Estimated by a model fitted to DFT

Within estimated r²SCAN+rVV10, the Cu(001)/Ti-terminated CaTiO3(010) interface (remark: this method failed a lab check: a work of adhesion's change between two substrates) is found to have a work of separation of 1.18 J m⁻². ScB2(10-11) grown on Cu(100) was studied in estimated r²SCAN+rVV10, where its work of separation equals 3.1 J m⁻². Cmcm HfGe2(001) on P42/mnm MgF2(100) was studied in estimated r²SCAN+rVV10 (remark: this method failed a lab check: work of separation), where its work of separation equals 0.5 J m⁻². Within estimated r²SCAN+rVV10, Zr(10-10) grown on MgWO4(010) (remark: this method failed a lab check: work of separation) is found to have a work of separation of 2.1 J m⁻².